# ML estimates for real and hypothetical materials

When Hf3SiC2 in P63/mmc, no. 194 is calculated with ML-r2SCAN, the bulk modulus is 191 GPa.
We ran ML-r2SCAN on YAlTeO6 in P-31c (at 300 K) and found that its monoisotopic lattice thermal conductivity is 12 W/(m·K).